Estimates, from a fitted model

# ML-estimated C_12 [GPa]; ML-estimated formation enthalpy per atom [eV/atom]; ML-estimated highest zone-centre phonon frequency [cm⁻¹]; ML-estimated bulk modulus [GPa]; ML-estimated mean atomic volume [Å³]
K₁₁V₃S₁₃ is 11.2, -1.30, 478, 20.2, 28.4
ZrBZn2 is 74, -0.55, 536, 125, 14.21
Sr₃Ta₂NiO₉ is 103, -3.08, 858, 160, 12.65
Mg₀.₉₉Mn₀.₀₁O₂H₂ is 42.6, -1.92, 4014, 40.8, 8.19
Yb2Zr2SiO9 is 86, -3.68, 897, 171, 11.98
Co₀.₈Cu₀.₂O is 123, -1.18, 626, 175, 9.78
FeGaRh₂ is 174, -0.51, 233, 210, 13.44
cubic KCaF₃ is 22.1, -3.73, 374, 50, 16.84